Surrogate-model predictions for materials that may not exist:

When orthorhombic InSr₃N₃ (space group Cmcm, #63) (temperature: 300 K) is calculated with ML-r²SCAN, the 90% thermal conductivity accumulation frequency is 154 cm⁻¹.

We ran ML-r²SCAN on tetragonal VLaO₄ (space group I4₁/a, #88) (temperature: 300 K) and found that its 90% thermal conductivity accumulation frequency is 227 cm⁻¹.

When orthorhombic V₃ZnO₈ (space group Iba2, #45) (temperature: 300 K) is calculated with ML-r2SCAN+U, the 90% thermal conductivity accumulation frequency is 203 cm⁻¹.

We ran ML-r2SCAN+U on rhombohedral U₃NiCs₂O₁₁ (space group R-3c, #167) (temperature: 300 K) and found that its 90% thermal conductivity accumulation frequency is 333 cm⁻¹.

When hexagonal Li₂Mn₃V₂O₁₁C (space group P6₃/m, #176) (temperature: 300 K) is calculated with ML-r2SCAN+U, the 90% thermal conductivity accumulation frequency is 158 cm⁻¹.

When SnRhAsO6 (space group P-31c) (at 300 K) is calculated with ML-r2SCAN+U, the 90% thermal conductivity accumulation frequency is 212 cm⁻¹.

We ran ML-r2SCAN+rVV10 on orthorhombic Mg₂CaTe₃ (space group Pnnm, #58) (temperature: 300 K) and found that its 90% thermal conductivity accumulation frequency is 97 cm⁻¹.

When triclinic CrO₅S (space group P-1, #2) (temperature: 300 K) is calculated with ML-r²SCAN, the 90% thermal conductivity accumulation frequency is 320 cm⁻¹.

When trigonal SnMgTe₂ (space group P3m1, #156) (temperature: 300 K) is calculated with ML-r2SCAN+rVV10, the 90% thermal conductivity accumulation frequency is 68.6 cm⁻¹.

We ran ML-r²SCAN on trigonal CdKBrO₆ (space group P312, #149) (temperature: 300 K) and found that its 90% thermal conductivity accumulation frequency is 130 cm⁻¹.

We ran ML-r²SCAN on Tl2Sn(IO3)6 (space group R-3) (at 300 K) and found that its 90% thermal conductivity accumulation frequency is 176 cm⁻¹.

When tetragonal Zr₆Cd₂BCl₁₇ (space group I4/m, #87) (temperature: 300 K) is calculated with ML-r2SCAN+rVV10, the 90% thermal conductivity accumulation frequency is 89 cm⁻¹.

When tetragonal Ba₅Se₆S (space group P4/nmm, #129) (temperature: 300 K) is calculated with ML-r2SCAN+rVV10, the 90% thermal conductivity accumulation frequency is 107 cm⁻¹.

We ran ML-r²SCAN on monoclinic Al₂Sr₂CaN₄ (space group Cm, #8) (temperature: 300 K) and found that its 90% thermal conductivity accumulation frequency is 278 cm⁻¹.

We ran ML-r2SCAN+rVV10 on triclinic Au₅BiGa₂S₇ (space group P-1, #2) (temperature: 300 K) and found that its 90% thermal conductivity accumulation frequency is 96 cm⁻¹.

We ran ML-r2SCAN+rVV10 on Ag2Ga2Te3Se (space group C2) (at 300 K) and found that its 90% thermal conductivity accumulation frequency is 81 cm⁻¹.

We ran ML-r²SCAN on Pb2Ni3O7 (space group P-1) (at 300 K) and found that its 90% thermal conductivity accumulation frequency is 133 cm⁻¹.

We ran ML-r2SCAN+U on orthorhombic CaV₂Li₁₀As₂ (space group Fdd2, #43) (temperature: 300 K) and found that its 90% thermal conductivity accumulation frequency is 142 cm⁻¹.

We ran ML-r2SCAN+U on monoclinic Co₃PtO₈B₂ (space group C2/m, #12) (temperature: 300 K) and found that its 90% thermal conductivity accumulation frequency is 169 cm⁻¹.

When monoclinic Pt₃V₁₀CaO₂₄ (space group C2/c, #15) (temperature: 300 K) is calculated with ML-r²SCAN, the 90% thermal conductivity accumulation frequency is 201 cm⁻¹.

We ran ML-r2SCAN+U on orthorhombic SnLiPO₄ (space group Cmcm, #63) (temperature: 300 K) and found that its 90% thermal conductivity accumulation frequency is 235 cm⁻¹.

We ran ML-r2SCAN+rVV10 on monoclinic ZnAsSeS₂ (space group C2/m, #12) (temperature: 300 K) and found that its 90% thermal conductivity accumulation frequency is 94 cm⁻¹.

When rhombohedral TcLu₆O₁₂ (space group R-3, #148) (temperature: 300 K) is calculated with ML-r²SCAN, the 90% thermal conductivity accumulation frequency is 178 cm⁻¹.

When monoclinic TaCuO₃ (space group P2₁/c, #14) (temperature: 300 K) is calculated with ML-r²SCAN, the 90% thermal conductivity accumulation frequency is 247 cm⁻¹.